Magnesium vacancy diffusion in ordered MgZr0.75Ti0.25O3 (I4mm) (ion charge: 2, path: the easiest) was studied in ML-HSE06 on a learned potential's paths, where its activation energy for migration equals 1.40 eV.

Within ML-HSE06 on a learned potential's paths, Zn_i migration in wurtzite-derived Zn3MoN4 (ion charge: 2, path: the easiest) is found to have an activation energy for migration of 0.31 eV.

Sr_i migration in strontium monoaluminate (SrAl2O4) (Pnma) (ion charge: 2, path: the easiest) was studied in ML-HSE06 on a learned potential's paths, where its activation energy for migration equals 1.98 eV.

Within ML-HSE06 on a learned potential's paths, tin vacancy diffusion in ordered SnTe0.75Se0.25 (P-43m) (ion charge: 2, path: the easiest) is found to have an activation energy for migration of 0.92 eV.

Within ML-r²SCAN on a learned potential's paths, Sr migration by the vacancy mechanism in Sr5Ta4O15 (P-3c1) (charge: 2, path: the easiest) is found to have an activation energy for migration of 0.69 eV.

Within ML-r²SCAN+rVV10 on a learned potential's paths, Bi migration by the vacancy mechanism in Bi7Te3Au2Se2 (Amm2) (path: the easiest) is found to have an activation energy for migration of 0.80 eV.

Boron vacancy diffusion in GaBP2 (I-42d) (ion charge: 3, path: the easiest) was studied in ML-r²SCAN on a learned potential's paths, where its activation energy for migration equals 3.20 eV.

Within ML-HSE06 on a learned potential's paths, oxygen vacancy diffusion in tin(IV) oxide (SnO2) (Pbca) (ion charge: -2, path: the easiest) is found to have an activation energy for migration of 1.02 eV.